compound; theory; remark; result
β-Al1.25In0.25Ga0.5O3–β-(AlxIn1−x)2O3 (x = 0.75) heterointerface on a (001) β-In0.5Ga1.5O3 substrate; an ML model of a dielectric-dependent hybrid + SOC; this method failed a lab check; Ec(β-Al1.5In0.5O3) - Ec(β-Al1.25In0.25Ga0.5O3) 0.21 eV
KNbO3–PbGeO3 heterointerface on a (001) SmScO3 substrate; an ML model of a dielectric-dependent hybrid + SOC; this method failed a lab check; Ec(PbGeO3) - Ec(KNbO3) -1.22 eV